{"formula": "ZnO-ZrO2-SnO2 glass (20 mol% ZrO2 and 19 mol% SnO2, balance ZnO)", "xc": "ML-r²SCAN", "remark": "a learned potential made the glass", "static dielectric constant": 16.2}
{"formula": "Ia-3 Mg3P2(110) with a P63/mmc Tc(0001) overlayer", "xc": "ML-r2SCAN+rVV10 with HSE06 band edges", "remark": "this method failed a lab check", "electron barrier [eV]": 0.17}